Estimates, from a fitted model

ML-estimated melting temperature [K]:
Tb4Nd2Hf4S17 | 1809
S3 Y1 | 1411
Cu1 Rb1 | 567
Tb2Ge0.06Si1.94O7 | 2024
Bi1 Cr1 (P63/mmc, No. 194) | 1153
NaICl4 | 417
Br6 Cl1 H1 Pd3 | 484
Bi0.5Na0.5Ti0.71Zr0.29O3 | 1431
Sb3 Te1 | 827
HfO0.32Te1.68 (P-3m1, No. 164) | 1626
Cd7 Rb5 (Pbcm, No. 57) | 520
C4 N4 Na4 S3 | 545
Hf1 Nb2 | 2130
Ge19 Ni11 | 1008
Cl6 Tb1 Tl3 | 769
Cu1 Sn2 Yb1 | 1070